Surrogate-model predictions for materials that may not exist

KNa<sub>3</sub>YCu<sub>3</sub>Te<sub>2</sub>S<sub>3</sub> (C2); ML-r2SCAN+rVV10 and r2SCAN; hole polaron mass: 1.1 m_e
strontium disulfide (C2/c); ML-r2SCAN+rVV10 and r2SCAN; hole polaron mass: 2.7 m_e
K<sub>2</sub>NaIrH<sub>6</sub> (Fm-3m); ML-r2SCAN; hole polaron mass: 18 m_e
ZnIn<sub>4</sub>P<sub>4</sub>Se (R3m); ML-r2SCAN+rVV10 and r2SCAN; hole polaron mass: 0.6 m_e
Ca<sub>4</sub>N<sub>2</sub>Te (Cmcm); ML-r2SCAN; hole polaron mass: 1.7 m_e
lithium yttrium orthoborate (P2<sub>1</sub>/c); ML-r2SCAN; hole polaron mass: 12 m_e
Ba<sub>3</sub>SrSc<sub>2</sub>Ga<sub>6</sub>Se<sub>16</sub> (I-42m); ML-r2SCAN+rVV10 and r2SCAN; hole polaron mass: 1.8 m_e
Ti<sub>2</sub>VSn<sub>15</sub>O<sub>21</sub> (P-1); ML-r2SCAN+rVV10 and r2SCAN; hole polaron mass: 5 m_e
barium cobalt tantalum oxide Ba4CoTaO8 (Cmmm); ML-r2SCAN+U; hole polaron mass: 6 m_e
ordered ZnTe<sub>0.875</sub>Se<sub>0.125</sub> (P-42m); ML-r2SCAN; hole polaron mass: 0.5 m_e
ZnIn<sub>2</sub>GeO<sub>4</sub> (I-42m); ML-r2SCAN; hole polaron mass: 1.3 m_e
SrSnS2 (P213); ML-r2SCAN+rVV10 and r2SCAN; hole polaron mass: 0.9 m_e